crystal; space group; case; functional; remark; result
tetragonal SrCo31Sn2Pd12Pt10Rh (1 1 6); I-4m2, no. 119; -; ML-r2SCAN+rVV10; -; work function φ 4.5 eV
Ca5(PO4)3Cl; P63/m; (0001) surface; ML-r²SCAN; -; surface energy per unit area 0.7 J/m²
glassy silicon boron oxynitride (Si0.62B0.38O0.982N0.552); -; -; ML-r2SCAN with HSE06's shift; "a learned potential made the glass; this method failed a lab check"; predicted Tauc optical gap 5.3 eV
orthorhombic Tm2MnB6; Pbam, no. 55; -; ML-r²SCAN; -; free-carrier plasma frequency 1.6 eV
triclinic CaNd2Te4 (0 1 0); P1, no. 1; from the bulk band edges; ML-r2SCAN+rVV10; 4f levels left out; ionisation energy 5.0 eV
monoclinic Sr2PdPt; P2_1/m, no. 11; Sr–Pt antisite pair, charge: 0; ML-r²SCAN; -; defect formation energy E_form of a closely spaced antisite pair 4.4 eV
orthorhombic MgBeAlPN4 (1 1 0); Pna2_1, no. 33; -; ML-r²SCAN; -; surface energy per unit area 1.8 J/m²
Ba2Sc3In10Cu3Si6; I-4m2; Cu and Si on each other's sites, charge: 0; ML-r²SCAN; -; defect formation energy E_form of a closely spaced antisite pair 0.4 eV
RuB2/AlGaN2(000-1) metal-semiconductor junction; -; -; ML-r2SCAN with HSE06 band edges; this method failed a lab check; n-SBH 1.2 eV
CoAl(110) on WSi2(110) (molybdenum disilicide type); -; -; ML-r2SCAN+rVV10; this method failed a lab check; separation work 4.1 J/m²
orthorhombic BaSm2NiO5; Immm, no. 71; barium vacancy migration, ion charge: 3, path: the easiest; ML-r2SCAN+U on a learned potential's paths; -; migration energy ΔE_m 2.4 eV
F dissolved in Pd at 600 K; -; -; ML-r²SCAN; -; segregation free energy at grain boundaries (ΔF_seg) -0.7 eV
RbCu2(CN)3·F2O; P21/c; -; ML-r2SCAN+rVV10; -; electron band mass 4 m0
tetragonal Tl2MgSiSe4 (1 1 0); I-4, no. 82; -; ML-r2SCAN+rVV10; -; surface energy per unit area 0.3 J/m²
largely disordered HfNi/Al2O3 gate stack; -; -; ML-r²SCAN; "a learned potential made the glass; this method failed a lab check"; effective workfunction Φ_eff 3.7 eV
trigonal LiTaIr2Si2; P-3m1, no. 164; -; ML-r²SCAN; -; ΔH_f -0.7 eV/atom
trigonal B3AsP2; P3m1, no. 156; -; ML-r2SCAN+rVV10; -; G-modulus 161 GPa
monoclinic MgV2O6 (magnesium metavanadate); C2/m, no. 12; neutral vacancy on the oxygen sublattice, O-rich; ML-r²SCAN; -; defect formation enthalpy ΔH_f 3.5 eV
orthorhombic CH4Al(C2H5)S4; Pnma, no. 62; -; ML-r2SCAN+rVV10; -; ΔH_f -0.3 eV/atom
Pd14CdSb; P4/mmm; (113) surface; ML-r²SCAN; -; surface energy per unit area 1.4 J/m²
MgTa/SiO2 gate stack; -; -; ML-r²SCAN; "a learned potential made the glass; this method failed a lab check"; effective workfunction Φ_eff 3.4 eV
triclinic Bi2PN (0 1 -1); P-1, no. 2; -; ML-r²SCAN; -; surface energy per unit area 0.2 J/m²
glassy Si0.37Ta0.34Zr0.29O2.17; -; -; ML-r2SCAN with HSE06's shift; "a learned potential made the glass; this method failed a lab check"; predicted Tauc optical gap 5.1 eV
tetragonal HfVAu; P4/nmm, no. 129; -; ML-PBEsol + spin-orbit coupling; -; electron-phonon resistivity at 300 K 47 μΩ·cm
Rh(111) on B-ended NbB2(0001) (aluminium diboride type); -; -; ML-r2SCAN+rVV10; this method failed a lab check; separation work 4.7 J/m²
bcc tantalum; -; Ir as a dilute alloying solute; ML-r²SCAN; -; heat of solution ΔH_sol from the pure element -1.9 eV
ZrGa/AlGaN2(10-10) metal-semiconductor junction; -; -; ML-r²SCAN; -; areal energy density of the interface 1.0 J/m²
2L-LiPH2O2; -; -; ML-r2SCAN+rVV10; this method failed a lab check; work of adhesion (W_ad) 0.15 J/m²
glassy Ta0.58P0.34Ti0.08O2.46; -; -; ML-r2SCAN with HSE06's shift; "a learned potential made the glass; this method failed a lab check"; predicted Tauc optical gap 4.5 eV
tetragonal Rb2PaNbO6; P4mm, no. 99; -; ML-r²SCAN; -; m_h* 1.9 m0
monoclinic CaRh3O8; C2/m, no. 12; -; ML-PBEsol+U; -; high-frequency dielectric constant 14
monoclinic ZrO2(11-1)/cubic RuS2(100); -; -; ML-r2SCAN+rVV10 with HSE06 band edges; -; VBO (ZrO2 − RuS2) -1.8 eV